Surrogate-model predictions

{"compound": "monoclinic HfO2", "space_group": "P21/c, no. 14", "system": "Lu(Hf)-Hf(i) complex", "method": "estimated HSE06", "remark": "shallow levels aren't counted", "transition level below conduction band (0/-1) [eV]": 0.65}